Task: estimate the ML model of a dielectric-dependent hybrid + spin-orbit coupling result for the interface of β-In₀.₂₅Ga₁.₇₅O₃ with β-In₀.₅Ga₁.₅O₃ on β-AlIn₀.₅Ga₀.₅O₃(010) (remark: this method failed a lab check).
Answer: valence-band offset (β-In₀.₂₅Ga₁.₇₅O₃ minus β-In₀.₅Ga₁.₅O₃) -0.06 eV

Task: estimate the ML model of a dielectric-dependent hybrid + spin-orbit coupling result for BaHf0.5Ge0.5O3/LaSc0.75Lu0.25O3 on CaZrO3(001) (remark: this method failed a lab check).
Answer: valence-band offset (BaHf₀.₅Ge₀.₅O₃ minus LaSc₀.₇₅Lu₀.₂₅O₃) -0.63 eV

Q: What does an ML model of a dielectric-dependent hybrid + spin-orbit coupling give for KNbO3/PbHfO3 on K0.5Ag0.5TaO3(001) (remark: this method failed a lab check)?
A: The valence-band offset (KNbO₃ minus PbHfO₃) is -0.73 eV.

Task: estimate the ML model of a dielectric-dependent hybrid + spin-orbit coupling result for BaZr0.5Sn0.5O3/SrSnO3 on SrTiO3(001) (remark: this method failed a lab check).
Answer: valence-band offset (BaZr₀.₅Sn₀.₅O₃ minus SrSnO₃) 0.24 eV

Q: What does an ML model of a dielectric-dependent hybrid + spin-orbit coupling give for the interface of LaAl₀.₂₅In₀.₇₅O₃ with Ba₀.₅Sr₀.₅TiO₃ on SrTiO₃(001) (remark: this method failed a lab check)?
A: The valence-band offset (LaAl₀.₂₅In₀.₇₅O₃ minus Ba₀.₅Sr₀.₅TiO₃) is -0.06 eV.

Q: What does an ML model of a dielectric-dependent hybrid + spin-orbit coupling give for the interface of β-Al₁.₅Ga₀.₅O₃ with β-AlGaO₃ on β-Al₀.₇₅Ga₁.₂₅O₃(2̄01) (remark: this method failed a lab check)?
A: The valence-band offset (β-Al₁.₅Ga₀.₅O₃ minus β-AlGaO₃) is -0.18 eV.

Q: What does an ML model of a dielectric-dependent hybrid + spin-orbit coupling give for the interface of KNbO₃ with Ba₀.₅Pb₀.₅Hf₀.₂₅Ti₀.₇₅O₃ on Ba₀.₅Pb₀.₅TiO₃(001) (remark: this method failed a lab check)?
A: The valence-band offset (KNbO₃ minus Ba₀.₅Pb₀.₅Hf₀.₂₅Ti₀.₇₅O₃) is -0.62 eV.

Q: What does an ML model of a dielectric-dependent hybrid + spin-orbit coupling give for the interface of β-Al₁.₂₅In₀.₂₅Ga₀.₅O₃ with β-Al₁.₂₅Ga₀.₇₅O₃ on β-Al₀.₅Ga₁.₅O₃(010) (remark: this method failed a lab check)?
A: The valence-band offset (β-Al₁.₂₅In₀.₂₅Ga₀.₅O₃ minus β-Al₁.₂₅Ga₀.₇₅O₃) is -0.08 eV.

Q: What does an ML model of a dielectric-dependent hybrid + spin-orbit coupling give for Ba0.5Pb0.5SnO3/Y0.5Bi0.5ScO3 on PbZrO3(001) (remark: this method failed a lab check)?
A: The valence-band offset (Ba₀.₅Pb₀.₅SnO₃ minus Y₀.₅Bi₀.₅ScO₃) is -0.73 eV.

Task: estimate the ML model of a dielectric-dependent hybrid + spin-orbit coupling result for the interface of β-Al₀.₇₅In₀.₅Ga₀.₇₅O₃ with β-Al₂O₃ on β-Al₀.₅Ga₁.₅O₃(001) (remark: this method failed a lab check).
Answer: valence-band offset (β-Al₀.₇₅In₀.₅Ga₀.₇₅O₃ minus β-Al₂O₃) 0.54 eV

Q: What does an ML model of a dielectric-dependent hybrid + spin-orbit coupling give for the interface of β-Al₀.₇₅Ga₁.₂₅O₃ with β-Al₀.₇₅In₀.₅Ga₀.₇₅O₃ on β-Al₁.₅Ga₀.₅O₃(2̄01) (remark: this method failed a lab check)?
A: The valence-band offset (β-Al₀.₇₅Ga₁.₂₅O₃ minus β-Al₀.₇₅In₀.₅Ga₀.₇₅O₃) is -0.51 eV.

Task: estimate the ML model of a dielectric-dependent hybrid + spin-orbit coupling result for the interface of β-Al₀.₂₅In₀.₂₅Ga₁.₅O₃ with β-Al₁.₅Ga₀.₅O₃ on β-AlIn₀.₂₅Ga₀.₇₅O₃(2̄01) (remark: this method failed a lab check).
Answer: valence-band offset (β-Al₀.₂₅In₀.₂₅Ga₁.₅O₃ minus β-Al₁.₅Ga₀.₅O₃) 0.52 eV

Q: What does an ML model of a dielectric-dependent hybrid + spin-orbit coupling give for the interface of PbSn₀.₂₅Ti₀.₇₅O₃ with LaScO₃ on Sr₀.₅Pb₀.₅Sn₀.₇₅Ti₀.₂₅O₃(001) (remark: this method failed a lab check)?
A: The valence-band offset (PbSn₀.₂₅Ti₀.₇₅O₃ minus LaScO₃) is 0.85 eV.

Q: What does an ML model of a dielectric-dependent hybrid + spin-orbit coupling give for SrTiO3/LaGa0.25Sc0.75O3 on CaZrO3(001) (remark: this method failed a lab check)?
A: The valence-band offset (SrTiO₃ minus LaGa₀.₂₅Sc₀.₇₅O₃) is 0.36 eV.

Task: estimate the ML model of a dielectric-dependent hybrid + spin-orbit coupling result for the interface of PbZr₀.₇₅Sn₀.₂₅O₃ with BaZr₀.₇₅Sn₀.₂₅O₃ on LaScO₃(001) (remark: this method failed a lab check).
Answer: valence-band offset (PbZr₀.₇₅Sn₀.₂₅O₃ minus BaZr₀.₇₅Sn₀.₂₅O₃) 1.17 eV

Q: What does an ML model of a dielectric-dependent hybrid + spin-orbit coupling give for the interface of Ba₀.₅Sr₀.₅Hf₀.₅Ti₀.₅O₃ with K₀.₅Na₀.₅TaO₃ on Ba₀.₅Sr₀.₅HfO₃(001) (remark: this method failed a lab check)?
A: The valence-band offset (Ba₀.₅Sr₀.₅Hf₀.₅Ti₀.₅O₃ minus K₀.₅Na₀.₅TaO₃) is -0.13 eV.